Crystal  Space group  System  Functional  Remark  IP [eV]
TiSiO4  Cmmm  (010) surface  ML-DFT (r2SCAN)  -  7.75
Ge$_{4}$C$_{3}$NF(1 0 0)  Pnma  -  ML-DFT (r2SCAN)  -  6.82
RbCuO$_{2}$(1 1 0)  Cmcm  -  ML-r2SCAN+U  -  3.71
CrHfSbO$_{6}$(0 0 1)  P2$_{1}$/c  -  ML-r2SCAN+U  -  6.18
C$_{7}$H$_{8}$ClNO$_{3}$S(0 1 0)  Cc  -  ML-r2SCAN+rVV10  -  6.12
ordered Cd$_{0.125}$Hg$_{0.875}$Ag$_{2}$SnS$_{4}$(1 1 1)  P2/m  -  ML-r2SCAN+rVV10  -  5.66
SrSb2S4  P21/c  (110) surface  ML-r2SCAN+rVV10  -  5.09
ZnAuO$_{2}$($\bar{1}$ 1 1)  P$\bar{1}$  -  ML-DFT (r2SCAN)  -  5.59
GaTeH(2 1 0)  Pbca  -  ML-r2SCAN+rVV10  -  5.71
Ag2S  Cmcm  (021) surface  ML-DFT (r2SCAN)  -  5.70
K$_{2}$CuAsSe$_{4}$(1 0 0)  I$\bar{4}$  -  ML-DFT (r2SCAN)  -  5.07
Ra$_{2}$HfS$_{4}$(1 0 0)  I4/mmm  -  ML-r2SCAN+rVV10  -  4.83
BaZn$_{2}$P$_{2}$(01$\bar{1}$1)  P$\bar{3}$m1  -  ML-DFT (r2SCAN)  -  3.47
K$_{2}$SeBr$_{6}$(1 0 $\bar{2}$)  P2$_{1}$/c  -  ML-r2SCAN+rVV10  -  6.55
LaSmSiO$_{5}$(1 1 $\bar{1}$)  C2/c  -  ML-DFT (r2SCAN)  4f levels left out  5.53
OsSiAsP(1 0 0)  Pnma  -  ML-DFT (r2SCAN)  -  5.16
BCrO$_{3}$(11$\bar{2}$0)  R3c  -  ML-DFT (r2SCAN)  -  6.18
Tl$_{2}$SiO$_{3}$(1 0 0)  C2/c  -  ML-DFT (r2SCAN)  -  5.14
Sc$_{2}$O$_{3}$(01$\bar{1}$1)  P$\bar{3}$m1  -  ML-DFT (r2SCAN)  -  6.31
Rb$_{2}$GeO$_{3}$(0001)  P6$_{3}$/mmc  -  ML-DFT (r2SCAN)  -  3.96
Ca$_{2}$Ge(11$\bar{2}$1)  P6$_{3}$/mmc  -  ML-r2SCAN+rVV10  -  2.88
Rb$_{3}$Er$_{2}$SbS$_{6}$(0 0 1)  C2/m  -  ML-r2SCAN+rVV10  4f levels left out  2.07
CuFeO$_{2}$(10$\bar{1}$1)  R3c  -  ML-r2SCAN+U  -  5.36
Bi$_{2}$SeS$_{2}$(1 0 0)  C2/m  -  ML-r2SCAN+D4  -  5.72